Machine-learning estimates, not calculations

{"formula": "SiC", "case": "interstitial P atom with charge +5, 3C", "xc": "surrogate r2SCAN", "migration barrier [eV]": 3.57}